Estimated by a model fitted to DFT

1. TiAlN$_2$(001) [rock salt (100)] grown on BaZrO$_3$(100): surrogate r²SCAN+rVV10 (remark: this method failed a lab check: work of separation) interfacial work of separation 3 J m-2
2. Mo(100) grown on Gd$_2$BiO$_2$(001): surrogate r²SCAN+rVV10 interfacial work of separation 2.9 J m-2
3. ZrGeO$_4$(001) grown on SiO$_2$(001) [P4$_1$2$_1$2]: surrogate r²SCAN+rVV10 interfacial work of separation 2.9 J m-2
4. TiC(100) grown on AgInS$_2$(101): surrogate r²SCAN+rVV10 (remark: this method failed a lab check: work of separation) interfacial work of separation 0.9 J m-2
5. Fddd TiSi2(001) on Fm-3m HoAs(100): surrogate r²SCAN+rVV10 interfacial work of separation 1.6 J m-2
6. Pd(111)/C49-type TiSi$_2$(111) interface: surrogate r²SCAN+rVV10 (remark: this method has passed no lab check, and failed one on pairs that react) interfacial work of separation 4.1 J m-2
7. hexagonal NbN(10$\bar{1}$0) grown on Nb$_5$Te$_4$(110): surrogate r²SCAN+rVV10 interfacial work of separation 0.9 J m-2
8. YCu$_5$(0001) grown on SnO$_2$(101): surrogate r²SCAN+rVV10 (remark: this method failed a lab check: work of separation) interfacial work of separation 2.8 J m-2
9. monoclinic HfO$_2$(10$\bar{1}$) grown on TiS$_3$(101): surrogate r²SCAN+rVV10 interfacial work of separation 0.4 J m-2
10. InAs(100) grown on Ba$_3$TiS$_5$(001): surrogate r²SCAN+rVV10 interfacial work of separation 0.9 J m-2
11. Ga(010)/OsB$_2$(210) interface: surrogate r²SCAN+rVV10 (remark: this method has passed no lab check, and failed one on pairs that react) interfacial work of separation 2.4 J m-2
12. Ir(001) on SrMoO3(110) (cubic perovskite structure): surrogate r²SCAN+rVV10 (remark: this method has passed no lab check, and failed one on pairs that react) interfacial work of separation 2.9 J m-2
13. ZrAl$_3$(101) grown on CdZnTe$_2$(100) [zincblende (110)]: surrogate r²SCAN+rVV10 (remark: this method failed a lab check: work of separation) interfacial work of separation 1.1 J m-2
14. NdMg$_2$(110) grown on cubic CsPbBr$_3$(110): surrogate r²SCAN+rVV10 (remark: this method failed a lab check: work of separation) interfacial work of separation 1.4 J m-2
15. LaH$_2$(111) grown on Zn(0001): surrogate r²SCAN+rVV10 interfacial work of separation 1.5 J m-2
16. NdPt$_2$(110) grown on OsSi(110): surrogate r²SCAN+rVV10 (remark: this method failed a lab check: work of separation) interfacial work of separation 3.6 J m-2